Neural-network predictions for known or invented materials (not first-principles results):

When Ba6Ir2Sc (C2/m) is calculated with ML-r2SCAN+rVV10, the average interband ε₂ between 800 and 2500 nm is 21.
We ran ML-r2SCAN+U shifted to the HSE06 gap on Mg2La2ZnMnO8 (Amm2) and found that its E_onset (direct absorption, α = 10/μm) is 4.0 eV.